Throughout this document, values are a machine-learned model's estimates of what the named functional would produce, not calculations or measurements. Some random noise has been added.

The estimated r²SCAN interface segregation energy (lowest-energy interface site minus semiconductor bulk site) for a single Sn atom replacing Ge at the boundary between Ge(111) and a film of BaSi (relaxed from COD 2311051) (remark: an idealized interface) is -0.4 eV.
As for the Hf5Ge3/Si(001) heterointerface hosting an extra Cu atom between lattice sites (remark: an idealized interface), the solute segregation energy (energy with the dopant at its preferred interface site less that with it in the semiconductor) with estimated r²SCAN comes out at -2.0 eV.
The estimated r²SCAN result for the dopant segregation energy (best interface site relative to the semiconductor interior, negative if the interface is preferred) of the Bi_Si substitutional defect sitting between the BaGe film and the Si(111) surface (remark: an idealized interface) is about -1.9 eV.
Estimated r²SCAN segregation energy (energy change on moving the dopant from inside the semiconductor to its most stable interface site) for the Co interstitial at the interface that Si(001) forms with NiGa (remark: an idealized interface): -1.72 eV.
Density functional theory with estimated r²SCAN puts the interface segregation energy (lowest-energy interface site minus semiconductor bulk site) for a substitutional B atom at the boundary between Ge(110) and a film of Li (bcc) (remark: an idealized interface) at about -0.5 eV.
The segregation energy (final minus initial energy as the dopant leaves the semiconductor interior for the best interface site) for the Pt_i defect sitting between the La film and the Si(111) surface (remark: an idealized interface), according to estimated r²SCAN, is -3.4 eV.
With estimated r²SCAN, the dopant segregation energy (positive if the dopant prefers the semiconductor interior to every interface site) for an extra Sc atom between lattice sites placed at the TaS2-on-Si(001) interface (remark: an idealized interface) is -4.8 eV.
At the estimated r²SCAN level, the interface segregation energy (lowest-energy interface site minus semiconductor bulk site) for interstitial H at the junction of Pt2Si and Si(110) (remark: an idealized interface) is -1.0 eV.
The short answer is that the estimated r²SCAN segregation energy (dopant energy at the best interface site minus that inside the semiconductor) for Au at an interstitial site sitting between the La0.6Al0.4O1.5 film and the Ge(001) surface (remark: an idealized interface; a learned potential made the glass) is about -2.07 eV.
This section concerns one Pt atom in an interstitial position at an interface site in the Ir/Si(111) stack (remark: an idealized interface), whose segregation energy in estimated r²SCAN is -2.53 eV.
Our estimated r²SCAN estimate of the minimum segregation energy (interface minus semiconductor interior, at the most favourable site) for the Pt interstitial at the interface that Si(001) forms with Er (remark: an idealized interface) is -3.6 eV.
The value we adopt for the estimated r²SCAN segregation energy per dopant atom of Sb on the Ge sublattice at the interface that Ge(110) forms with TiN (rock salt) (remark: an idealized interface) is -1.4 eV.
System: In substituting for Si at the Si(111) face beneath a layer of Rh2Si (remark: an idealized interface); functional: estimated r²SCAN; best-site segregation energy (interface minus semiconductor interior): -1.28 eV.
This section concerns an extra Mn atom between lattice sites at the plane of contact between Pd5B2 and Si(111) (remark: an idealized interface), whose segregation energy in estimated r²SCAN is -1.70 eV.
